Calculated results with some random noise added

{"formula": "c-Si", "case": "Bi-on-Si substitution with the Te_Si substitutional defect as its nearest neighbour", "xc": "approximate HSE06", "transition level above valence band (+3/+1) [eV]": -0.2}
{"formula": "hexagonal BN", "case": "Si on the B sublattice and substitutional Si on the B site side by side", "xc": "approximate HSE06", "+1/0 charge-state transition energy above the VBM [eV]": 3.06}
{"formula": "wurtzite GaN", "case": "Mn on Ga's site next to P on N's site", "xc": "approximate HSE06", "position of the +1/0 level above the VBM [eV]": 0.74}
{"formula": "α-quartz SiO2", "case": "Ga_Si-P_Si pair", "xc": "approximate HSE06", "transition level above valence band (+1/0) [eV]": 0.53}